Estimated by a model fitted to DFT

Crystal; Theory; Remark; Result
orthorhombic NiGe(011)/orthorhombic CrB(111) stack; ML-estimated r²SCAN+rVV10; -; work of separation (WoS) 2.93 J/m^2
hexagonal ScB₂(0001)/scheelite CaWO₄(001) stack; ML-estimated r²SCAN+rVV10; this method failed a lab check: work of separation; work of separation (WoS) 1.97 J/m^2
tetragonal Hf₂Ge(101)/cubic BaZrO₃(100) stack; ML-estimated r²SCAN+rVV10; this method failed a lab check: work of separation; work of separation (WoS) 1.73 J/m^2
rhombohedral LaAlO₃(101̄4)/cubic PbSe(110) stack; ML-estimated r²SCAN+rVV10; -; work of separation (WoS) 0.69 J/m^2
cubic CuBr(100)/tetragonal AgIn₅Se₈(001) stack; ML-estimated r²SCAN+rVV10; -; work of separation (WoS) 0.49 J/m^2
fcc Al(100)/cubic LaTe(100) stack; ML-estimated r²SCAN+rVV10; -; work of separation (WoS) 1.23 J/m^2
hexagonal Nb₃Te₄(101̄0)/α-Ti₃AlC₂(0001) stack; ML-estimated r²SCAN+rVV10; -; work of separation (WoS) 2.43 J/m^2
RuAl(110)–Mo₂N(001) (anti-anatase structure) interface; ML-estimated r²SCAN+rVV10; this method has passed no lab check, and failed one on pairs that react; interfacial cleavage energy 3.77 J/m^2
rhombohedral RbYS₂(101̄4)/tetragonal BaTe₃(101) stack; ML-estimated r²SCAN+rVV10; -; work of separation (WoS) 0.52 J/m^2
CaFe2O4-type SrIn₂O₄(100)/rhombohedral RbTmO₂(0001) stack; ML-estimated r²SCAN+rVV10; -; work of separation (WoS) 1.07 J/m^2
P63/mmc Zr2InN(10-10) on Pnma BaBr2(100); ML-estimated r²SCAN+rVV10; this method failed a lab check: work of separation; work of separation (WoS) 0.57 J/m^2
Fm-3m TaC(100) on P-3m1 Ni2In3(01-11); ML-estimated r²SCAN+rVV10; -; work of separation (WoS) 2.1 J/m^2
cubic BaNbO₃(110)/tetragonal WSi₂(001) stack; ML-estimated r²SCAN+rVV10; -; work of separation (WoS) 1.77 J/m^2
NiAl(110)–Al-terminated Ta₂AlC(0001) (211 MAX structure) interface; ML-estimated r²SCAN+rVV10; this method has passed no lab check, and failed one on pairs that react; interfacial cleavage energy 3.12 J/m^2
hexagonal Sr(101̄1)/MAX-phase Ti₂AlN(0001) stack; ML-estimated r²SCAN+rVV10; -; work of separation (WoS) 1.92 J/m^2
rhombohedral CdCN₂(011̄2)/trigonal Rb₂PtC₂(101̄0) stack; ML-estimated r²SCAN+rVV10; -; work of separation (WoS) 0.41 J/m^2
fcc Ag(110)/orthorhombic Sb₂Se₃(100) stack; ML-estimated r²SCAN+rVV10; this method failed a lab check: work of separation; work of separation (WoS) 0.76 J/m^2
hexagonal Zn(101̄0)/tetragonal V₃B₂(110) stack; ML-estimated r²SCAN+rVV10; -; work of separation (WoS) 3.68 J/m^2
rhombohedral Bi₂Se₃(0001)/orthorhombic ThS₂(001) stack; ML-estimated r²SCAN+rVV10; -; work of separation (WoS) 0.53 J/m^2
tetragonal ZrAl₃(001)/C49 ZrSi₂(010) stack; ML-estimated r²SCAN+rVV10; -; work of separation (WoS) 3 J/m^2
zinc-blende ZnTe(110)/hexagonal K₃Bi(0001) stack; ML-estimated r²SCAN+rVV10; -; work of separation (WoS) 0.3 J/m^2
Im-3m Li(110) on P21/m ZrS3(001); ML-estimated r²SCAN+rVV10; this method failed a lab check: work of separation; work of separation (WoS) 1.97 J/m^2
rhombohedral BaNiF₆(112̄0)/orthorhombic RuGa₂(010) stack; ML-estimated r²SCAN+rVV10; -; work of separation (WoS) 2.35 J/m^2
β′-NbRu(101)/hexagonal Cr₂AlC(0001) stack; ML-estimated r²SCAN+rVV10; -; work of separation (WoS) 5.28 J/m^2